Estimates, from a fitted model

For each compound: ML-estimated coefficient of thermal conductivity [W/(m K)]; ML-estimated Vickers hardness [GPa]; ML-estimated bulk modulus B [GPa]; ML-estimated Debye temperature Θ_D [kelvin]; ML-estimated highest phonon frequency [wavenumbers]
In21Cr10Sm4: 10.2 2.65 76 252 219
InSBr: 1.79 0.98 21 169 331
MgYb0.02Si0.97Ge0.03N2O0.03: 17.1 16.5 180 860 994
Ba0.89Ir4P4.8Si7.2: 6.9 11.3 150 399 543
Cu3NbS3.5Se0.5: 2.84 3.53 45 288 436
SnPbO2: 3.03 2.12 31 242 489
Pr2CO5: 2.12 5.3 110 381 1457
YAs2Rh2: 16.1 4.45 130 321 285
P4Si4Os: 10.5 11.2 130 541 530
SnBe2SiAs4: 15.6 7.5 77 387 568
Ca2.9Fe0.1Cr2Si3O12H0.28: 4.53 13.2 160 722 1073
CeSbTe2O: 0.73 2.03 49 179 383
Ag3Zn2Ba4As5: 1.30 2.62 50 235 196
triclinic RbSiSe2 (P-1): 1.15 1.10 16 149 520
Pt2Bi4Mg: 8.7 2.47 79 141 195
CoCl (cobalt monochloride): 3.85 1.33 30 216 294
tetragonal ZnAs2S4 (I-4): 1.56 1.10 20 216 404
Tm2CaSe4: 2.01 2.59 59 229 219
hexagonal MoAl (P-6m2): 37.6 5.6 180 486 377
MnSe3F: 1.49 1.85 32 208 334
ErSiB: 24.0 9.9 130 476 654
orthorhombic Dy2Se2O (Pnma): 2.00 4.12 80 252 424
Al1.99Ga0.01GeSe: 9.5 4.32 62 336 393
AgSb0.94In0.06Te2: 8.7 0.71 44 169 146
RbYMo2O8: 2.61 3.57 51 288 940
orthorhombic CdBaSi (Pnma): 1.48 2.66 40 232 265
CuNiO2: 10.9 5.4 150 439 596
Ag3BiSe3: 0.241 0.90 32 127 195
K2BaCu2Ge2Se7: 0.58 1.88 28 197 304
NiPrSb: 7.3 3.74 80 250 201
SnNb4B4: 33.6 16.4 230 589 702
cubic Cs2ZrI6 (cesium zirconium iodide) (Fm-3m): 0.473 0.71 11 107 186